{"compound": "amorphous Al62Hf19Mg15Si4 oxynitride with 8% N", "method": "ML-r2SCAN+rVV10", "remark": "a learned potential made the glass", "Young's modulus E [GPa]": 150}
{"compound": "Cu₂Mn₂Hf₂CaSiSe₁₀", "space_group": "P1̄", "system": "(1 0 1) surface plane", "method": "ML-r2SCAN meta-GGA", "VBM depth below vacuum [eV]": 5.04}
{"compound": "scandium nickel tin telluride (Sc₂Ni₂SnTe)", "space_group": "P4̄m2", "method": "ML-r2SCAN+U+rVV10", "remark": "without LO-TO splitting", "maximum zone-center phonon frequency (no LO-TO splitting) [1/cm]": 254}
{"compound": "potassium plutonium oxide (K₂Pu₃O₆)", "space_group": "C2/m", "method": "ML-r2SCAN meta-GGA", "formation enthalpy [eV/atom]": -2.94}
{"compound": "a-Ga₂₈S₇₂", "method": "ML-r2SCAN+D3", "remark": "a learned potential made the glass", "ΔEf [eV/atom]": -0.39}
{"compound": "amorphous Ta47Ti36Ge17 oxide", "method": "ML-r2SCAN meta-GGA", "remark": "a learned potential made the glass", "static dielectric constant ε0": 18.3}
{"compound": "FIn₂SeS₃", "space_group": "C2/m", "method": "ML-HSE06 hybrid DFT", "estimated energy band gap [eV]": 1.69}
{"compound": "CoAl(110) on Li₂O(111)", "method": "ML-r2SCAN+rVV10 with HSE06 band edges", "electron barrier height [eV]": 5.33}
{"compound": "AgCuInAlTe4", "space_group": "I-4", "method": "ML-HSE06 hybrid DFT", "formation enthalpy [eV/atom]": -0.45}
{"compound": "Ti₉Se₂(010) (Pbam)/Cs₂ZrCl₆(110) (Fm3̄m) interface", "method": "ML-r2SCAN+rVV10", "remark": "this method failed a lab check", "ideal work of separation (W_sep) [J/m^2]": 0.60}
{"compound": "strontium beryllium chromium nitride (SrBe₂CrN₄)", "space_group": "P31c", "method": "ML-r2SCAN meta-GGA", "estimated energy band gap [eV]": 1.29}
{"compound": "Pb2ScNbO6", "space_group": "Pa-3", "method": "ML-r2SCAN meta-GGA", "bulk modulus [GPa]": 133}
{"compound": "film of CoAl(111) (Pm3̄m) on YPtSb(110) (F4̄3m)", "method": "ML-r2SCAN+rVV10 with HSE06 band edges", "remark": "this method failed a lab check", "electron barrier height [eV]": 0.68}
{"compound": "Tb5Si3B", "space_group": "P63/mcm", "method": "ML-r2SCAN meta-GGA", "formation enthalpy [eV/atom]": -0.62}
{"compound": "amorphous SiO₂/HfO₂ gate stack with 75% Mg–25% Y oxide dipole layer", "method": "ML-r2SCAN meta-GGA", "remark": "a learned potential made the glass; this method failed a lab check; the HfO2 is largely crystalline", "Vt shift [V]": -0.366}
{"compound": "Nb-Mn-Sn compound NbMn₄Sn₈", "space_group": "I4/mmm", "system": "(1 0 0) surface plane", "method": "ML-r2SCAN meta-GGA", "surface energy γ [J/m^2]": 0.63}
{"compound": "InMgCsSiGe₂O₉", "space_group": "C2/c", "method": "ML-r2SCAN meta-GGA", "bulk modulus [GPa]": 82}
{"compound": "amorphous 59.8Al₂O₃-36.1SiO₂-4.1B₂O₃ (mol%)", "method": "ML-r2SCAN+rVV10", "remark": "a learned potential made the glass", "Young's modulus E [GPa]": 126}
{"compound": "aluminum niobium oxide (AlNb₂O₆)", "space_group": "Cmmm", "method": "ML-r2SCANh", "electronic contribution to the dielectric constant": 5.93}
{"compound": "langbeinite-type Mo₃Mg₂Cs₂O₁₂", "method": "ML-r2SCAN meta-GGA", "bulk modulus [GPa]": 44.1}
{"compound": "I-42d CuBSe2(101) on Cmcm SnSe(010)", "method": "ML-r2SCAN+rVV10 with HSE06 band edges", "valence-band edge of CuBSe₂ above that of SnSe [eV]": -0.31}
{"compound": "K3HTe", "space_group": "Pm-3m", "method": "ML-r2SCAN meta-GGA", "hole effective mass [m_0]": 1.69}
{"compound": "Ga₂Cd₅Al₃Cs₅F₃₀", "space_group": "P2₁2₁2₁", "method": "ML-HSE06 hybrid DFT", "estimated energy band gap [eV]": 6.50}
{"compound": "Zr2Ga19Cu6Pd6", "space_group": "P-421m", "system": "(110) surface", "method": "ML-RPBE", "Ead of S using RPBE [eV]": -1.40}